Estimated by a model fitted to DFT

orthorhombic Cu3Sn(100)/cubic ThO2(111) stack by ML-r2SCAN+rVV10 (remark: this method failed a lab check: work of separation) -> work of separation 0.65 J/m2
Ir(001)/SrMoO3(110) (cubic perovskite type) by ML-r2SCAN+rVV10 (remark: this method has passed no lab check, and failed one on pairs that react) -> work of separation 2.86 J/m2
hexagonal Pt2B(0001)/trigonal SnSe2(0001) stack by ML-r2SCAN+rVV10 (remark: this method failed a lab check: work of separation) -> work of separation 1.26 J/m2
hexagonal NiAs(10-10)/tetragonal TaTe4(100) stack by ML-r2SCAN+rVV10 -> work of separation 0.39 J/m2
TiSi2(021) [Cmcm]/cubic Nb3Sn(110) stack by ML-r2SCAN+rVV10 -> work of separation 4.31 J/m2
Pm-3n Nb3Sn(111) on P6/mmm ThNi2(10-10) by ML-r2SCAN+rVV10 -> work of separation 4.49 J/m2
cubic MgPd(110)/orthorhombic LaRh(010) stack by ML-r2SCAN+rVV10 -> work of separation 1.7 J/m2
hexagonal TaB2(10-11)/ε-Ni3N(10-11) stack by ML-r2SCAN+rVV10 -> work of separation 4.41 J/m2
face-centered cubic Au(100)/tetragonal SrHBr(001) stack by ML-r2SCAN+rVV10 (remark: this method failed a lab check: work of separation) -> work of separation 0.45 J/m2
cubic Ni3Ge(100)/cubic BaSnO3(100) stack by ML-r2SCAN+rVV10 (remark: this method failed a lab check: work of separation) -> work of separation 2.72 J/m2
cubic ScPt(110)/double perovskite Ca3WO6(010) stack by ML-r2SCAN+rVV10 (remark: this method failed a lab check: work of separation) -> work of separation 1.87 J/m2
cubic TmAu(110)/hexagonal PbI2(0001) [4H polytype] stack by ML-r2SCAN+rVV10 (remark: this method failed a lab check: work of separation) -> work of separation 0.76 J/m2
hexagonal PdTe(10-10)/hexagonal close-packed Lu(10-10) stack by ML-r2SCAN+rVV10 -> work of separation 3.13 J/m2
tetragonal TeO2(100)/rhombohedral CaMgC2O6(10-14) stack by ML-r2SCAN+rVV10 -> work of separation 0.51 J/m2
antifluorite Ir2P(100)/orthorhombic Sr2Ta2O7(010) stack by ML-r2SCAN+rVV10 (remark: this method failed a lab check: work of separation) -> work of separation 0.96 J/m2
trigonal Rb2PtC2(10-10)/orthorhombic InI(010) stack by ML-r2SCAN+rVV10 -> work of separation 0.34 J/m2
tetragonal Mo2N(100)/trigonal Ni2In3(10-10) stack by ML-r2SCAN+rVV10 -> work of separation 2.63 J/m2
orthorhombic Mo2C(101)/orthorhombic PtGe(011) stack by ML-r2SCAN+rVV10 -> work of separation 3.62 J/m2
TiN(001)/SrSnO3(001) (orthorhombic perovskite type) by ML-r2SCAN+rVV10 (remark: this method failed a lab check: a work of adhesion's change between two substrates) -> work of separation 2.12 J/m2
hexagonal Tc(0001)/hexagonal WC(10-10) stack by ML-r2SCAN+rVV10 -> work of separation 5.55 J/m2
hexagonal LiPd(10-10)/double perovskite Ca3WO6(010) stack by ML-r2SCAN+rVV10 (remark: this method failed a lab check: work of separation) -> work of separation 1.54 J/m2
hexagonal Tb(10-10)/cubic SrMg(100) stack by ML-r2SCAN+rVV10 -> work of separation 1.76 J/m2
P21/m TaSe3(001) on Fm-3m PrH2(111) by ML-r2SCAN+rVV10 -> work of separation 1.48 J/m2
F-43m LiZnP(110) on F-43m BAs(110) by ML-r2SCAN+rVV10 -> work of separation 0.93 J/m2